Estimates for ideal, clean interfaces

Pnma PtSi(100) on P63/mmc Mg(10-11) by ML-estimated r²SCAN+rVV10 -> work of separation 2.46 J/m²
silver tetrafluoroaurate (112) [I4/mcm]/silver thioarsenate (010) [Pmn21] interface by ML-estimated r²SCAN+rVV10 -> work of separation 0.68 J/m²
P21/m TaSe3(001) on P4132 Ta3Al2C(110) by ML-estimated r²SCAN+rVV10 -> work of separation 2.07 J/m²
germanium telluride (100) [Fm-3m]/SrAgP(10-10) [P63/mmc] interface by ML-estimated r²SCAN+rVV10 -> work of separation 0.69 J/m²